A fitted model's guesses for possibly hypothetical materials (not calculations):

Crystal; Space group; System; Method; Remark; Result
C8F7CoN3SeS2; P-1; -; ML-r2SCAN+rVV10; -; bulk modulus 14.6 GPa
Zr5In3B; P63/mcm; -; ML-r2SCAN; -; formation energy -0.48 eV/atom
orthorhombic BiNi₃Ge; Pnma, No. 62; (0 0 1) slab; ML-r2SCAN; -; adsorption energy of H by r2SCAN -0.48 eV
amorphous Si89Mg11 oxynitride with 6% N; -; -; ML-r2SCAN; a learned potential made the glass; predicted gap with tail states 4.23 eV
monoclinic Fe₆O₇; C2, No. 5; -; ML-r2SCAN+U; -; electron effective mass 14.4 m_e
KLi2Y3Zr3O12; P-1; -; ML-HSE06; -; electronic permittivity 3.40
tetragonal SrLi₂SiTe₄; I4̄2m, No. 121; -; ML-r2SCAN+rVV10; -; bulk modulus 30.5 GPa
Mg4BeTe5; I-4; -; ML-r2SCAN; -; shear modulus 16.8 GPa
tetragonal Os₂CeGe₂; I4/mmm, No. 139; -; ML-r2SCAN+rVV10; -; predicted band gap 0.00 eV
NdBCS; Cmce; (100) surface; ML-r2SCAN+rVV10; 4f levels left out; ionization potential 5.79 eV
monoclinic Ni₉CuO₁₀; C2/m, No. 12; (1 1 3) slab; ML-r2SCAN+U+rVV10; -; ionization potential 4.71 eV
MoOBr2; Immm; O migration by the vacancy mechanism, path: the easiest; ML-r2SCAN on a learned potential's paths; -; migration barrier 1.30 eV
melt-quenched amorphous As₃₈Ge₇Se₅₅; -; -; an ML model of a learned potential; -; density 4.19 g/cm³
junction between SrTiO₃ and AgNbO₃, coherently strained to (001)-oriented CaTiO₃; -; -; an ML model of a dielectric-dependent hybrid with spin–orbit coupling; this method failed a lab check; electron barrier from the first layer into the second -0.69 eV
orthorhombic TiPb₄Ge₃O₁₂; Pnma, No. 62; -; ML-r2SCAN; -; formation energy -1.84 eV/atom
Ga4GeO8; C2/m; Ge on Ga's site; ML-r2SCAN with HSE06 band edges; further charges may be stable; transition level above valence band (+1/0) 4.22 eV